A fitted model's guesses for possibly hypothetical materials.

ML-r²SCAN+rVV10 run on palladium ditelluride (0001)/aluminum titanate (010) finished: interface dipole barrier = -0.3 eV
ML-r²SCAN+rVV10 run on P21/m Ir4Si5(001) on Cmcm CaPtO3(010) finished: interface dipole barrier = 0.3 eV